Estimated by a model fitted to DFT

When AlInP2(100) [zincblende (110)]/SrMg2As2(0001) is calculated with ML-predicted r²SCAN+rVV10, the work of separation W_sep is 0.9 J/m^2.